{"formula": "CoSi2(111) contact to 1L Sb2Te3", "xc": "ML-r2SCAN+rVV10 with HSE06 band edges", "remark": "this method failed a lab check", "n-SBH [eV]": 0.0}
{"formula": "TaRu/3C-SiC(110) interface", "xc": "ML-r2SCAN with HSE06 band edges", "remark": "this method failed a lab check", "n-SBH [eV]": 0.6}
{"formula": "orthorhombic Fr3NaPt2Sb4", "sg": "#20", "xc": "ML-r2SCAN+rVV10", "enthalpy of formation [eV atom⁻¹]": -0.5}
{"formula": "cubic Ca3SnO(100)/cubic ScAuSn(100) heterostructure", "xc": "ML-r2SCAN+rVV10 with HSE06 band edges", "valence band offset of the film with respect to the substrate [eV]": 0.4}
{"formula": "orthorhombic Nb12InSiNi2C2", "sg": "#63", "case": "neutral V_C, μ_C at the C-rich limit", "xc": "ML-DFT-r2SCAN", "E_form [eV]": 2.5}
{"formula": "(GeO2)0.52(SiO2)0.36(MgO)0.12 glass", "xc": "ML-DFT-r2SCAN", "remark": "a learned potential made the glass", "dielectric constant κ (static)": 5.7}
{"formula": "monoclinic BaSrSc2In2O8", "sg": "#5", "xc": "ML-DFT-r2SCAN", "shear modulus [GPa]": 69}
{"formula": "(Y2O3)0.527(HfO2)0.473 glass", "xc": "ML-r2SCAN+rVV10", "remark": "a learned potential made the glass", "formation energy [eV atom⁻¹]": -3.8}